Zr2GaNi2Bi4F27 (Imm2); ML-r2SCAN+U shifted to the HSE06 gap; threshold energy for direct absorption of 1 per micrometer: 6.16 eV
KCu4MgTa3O13 (R3m); ML-r2SCAN shifted to the HSE06 gap; threshold energy for direct absorption of 1 per micrometer: 3.43 eV
C6H5NO2S3 (P2_1/c); ML-r2SCAN+rVV10 shifted to the HSE06 gap; threshold energy for direct absorption of 1 per micrometer: 3.14 eV
AgCs5Br6 (C2/m); ML-r2SCAN shifted to the HSE06 gap + spin-orbit coupling; threshold energy for direct absorption of 1 per micrometer: 4.66 eV
PbCs2I2F2 (I4/mmm); ML-r2SCAN+rVV10 shifted to the HSE06 gap; threshold energy for direct absorption of 1 per micrometer: 3.72 eV
LiCu3Pt2Br12 (R-3); ML-r2SCAN+rVV10 shifted to the HSE06 gap; threshold energy for direct absorption of 1 per micrometer: 1.72 eV
Zr3Al4SnB4O20 (P64); ML-r2SCAN shifted to the HSE06 gap; threshold energy for direct absorption of 1 per micrometer: 5.96 eV
CrGdTeO6 (P-31c); ML-r2SCAN+U shifted to the HSE06 gap; threshold energy for direct absorption of 1 per micrometer: 4.76 eV
CdMg2As2 (P3m1); ML-r2SCAN shifted to the HSE06 gap; threshold energy for direct absorption of 1 per micrometer: 1.27 eV
Al4PbCaO8 (Imm2); ML-r2SCAN shifted to the HSE06 gap; threshold energy for direct absorption of 1 per micrometer: 5.45 eV
HgNaSbF6 (P-31c); ML-r2SCAN shifted to the HSE06 gap; threshold energy for direct absorption of 1 per micrometer: 3.55 eV
RbScCaBr6 (P312); ML-r2SCAN+rVV10 shifted to the HSE06 gap; threshold energy for direct absorption of 1 per micrometer: 4.79 eV